{"compound": "InCr5S8", "space_group": "C2/m", "method": "ML-DFT (r2SCAN)", "G-modulus [GPa]": 37.6}